Predictions of a model fitted to DFT for known or invented materials (not simulated directly)

When Si0.96875Ge0.03125/Si0.875Ge0.125 on Ge0.90625Sn0.09375(001) is calculated with ML-HSE06 + spin-orbit coupling (remark: this method failed a lab check), the VBO (first layer − the second layer) is 0.0 eV.
We ran ML-r2SCAN+rVV10 on Nb(110) on Li2O(111) (antifluorite structure) (remark: this method failed a lab check) and found that its work of separation is 0.7 J m-2.
We ran ML-r2SCAN with HSE06 band edges on an aluminum-on-calcium substitution (Al_Ca) in Pb2CaSrN4 [P1, #1] (remark: further charges may be stable) and found that its (+/0) defect level above the top of the valence band is 1.3 eV.
We ran ML-r2SCANh on Zn2GeSiN4 [I-4] (remark: without LO-TO splitting) and found that its ω_max(Γ) is 853 cm⁻¹.